Surrogate-model predictions

ML-predicted r²SCAN gives Li migration by the vacancy mechanism in C in Fd-3m (diamond-cubic, on C's site, paired with a vacancy of C, charge +1) a migration barrier of 6.56 eV.

ML-predicted HSE gives Pd migration by the interstitial mechanism in LiTaO3 in R3c (rhombohedral, charge +2) a migration barrier of 1.91 eV.

ML-estimated r²SCAN gives palladium interstitial migration in zinc-blende BN (q = 0) a migration barrier of 1.33 eV.

surrogate HSE predicts that palladium interstitial migration in wurtzite BeO (q = +2) has a migration barrier of 1.28 eV.